A machine-learned model estimated all of the following values to approximate the stated functional; they are not calculations or measurements. Some random noise has been added.

Question: For AgMg(110)/α-MoB-type MoB(112) with C at a dose of 6.5e14 cm^-2 between film and substrate (remark: this method has passed no lab check, and failed one on pairs that react), what is the work of separation in ML-r2SCAN+rVV10? Answer: about 2.4 J/m2.
Within ML-r2SCAN, the relaxed separation work for BaO-ended cubic perovskite-type BaSnO3(001) coated with Fe(110), with Zr impurities at 1.4e15 cm⁻² at the boundary (remark: not checked against measurements) comes to 1.61 J/m².
In this work, the relaxed work of separation (impurity left on the energetically preferred surface) for the Pd(001)/rutile-type RuO2(101) interface with an amount of C equivalent to 0.55 ML (remark: this method has passed no lab check, and failed one on pairs that react) at the ML-r2SCAN+rVV10 level is about 1.8 J/m².
The ML-HSE06 data give the pair stabilization energy (energy saved by combining two neutral defects into a neutral complex) for the Zn-on-Ge substitution and La on the Si sublattice side by side in SiGe, ordered as zinc blende (the real alloy is random) as about 1.6 eV.
This section concerns Lu5Si3 on Si(001) with an extra Sc atom between lattice sites at the interface (remark: an idealized interface), whose segregation energy (dopant energy at the best interface site minus that inside the semiconductor) in ML-r2SCAN is about -3.1 eV.
Within the ML-r2SCAN approximation, the separation energy per unit area (after relaxation, impurity kept on the side that minimizes the energy) for an overlayer of NiAl(110) on Y-ended YB2(11-21) (aluminium diboride structure) with Ti at a dose of 1.2e15 cm^-2 at the buried interface (remark: not checked against measurements) takes the value 2.9 J/m².
The trap binding energy (last interstitial only, all species neutral, positive if trapped) obtained with ML-HSE06 for an interstitial Cu atom added to the vacancy-centred B2V cluster in silicon is 3.1 eV.
For substitutional N on the As site with the N-on-As substitution as its nearest neighbour in GaAs (F-43m), the ML-HSE06 defect binding energy (pair and separate parts all uncharged, positive means bound) is 0.3 eV.
Turning to the Li interstitial at the buried interface of Ca5Ge3 (relaxed from COD 1525750)-covered Si(001) (remark: an idealized interface), the ML-r2SCAN minimum segregation energy (interface minus semiconductor interior, at the most favourable site) amounts to -0.28 eV.
Within the ML-r2SCAN approximation, the segregation energy (dopant energy at the best interface site minus that inside the semiconductor) for substitutional Sb on the Si site placed at the Ta-on-Si(110) interface (remark: an idealized interface) takes the value -0.38 eV.
When the Mo_i defect paired with a single Mo interstitial at nearest-neighbour distance in Si is treated with ML-HSE06, the pair stabilization energy (energy saved by combining two neutral defects into a neutral complex) is 0.99 eV.
Result for the nearest-neighbour configuration of the Co_i defect and one F atom in an interstitial position in cubic BN, ML-HSE06 level, pair binding strength (energy by which the neutral pair lies below its separate neutral constituents): 4.8 eV.
The ML-HSE06 prediction for the defect-pair binding energy (all species neutral, positive for attraction) of the Cu interstitial and substitutional Cl on the P site on neighbouring sites in zinc-blende GaP is 0.3 eV.
For Pt(111) bonded to SrF2(110) (fluorite structure) with B impurities at 8.5e14 cm⁻² in between (remark: not checked against measurements), the interfacial work of separation (both surfaces relaxed, impurity retained by the one that binds it more strongly) at the ML-r2SCAN level of theory is 0.4 J/m2.
The entry for S on a host lattice site sitting between the TiSb film and the Si(001) surface (remark: an idealized interface) records the ML-r2SCAN best-site segregation energy as -3.19 eV.
